Neural-network predictions for materials that may not exist (not simulated directly)

La8Al2Cr (C2/m) was studied in ML-r²SCAN, where its spectral reflectance R(λ) at 650 nm equals 64.2 %.